Estimated by a model fitted to DFT

monoclinic HfO2, As on O's site next to a vacancy of Hf by ML-predicted HSE06 (remark: shallow levels aren't counted) => ε(+5/+3) above the valence band maximum 0.95 eV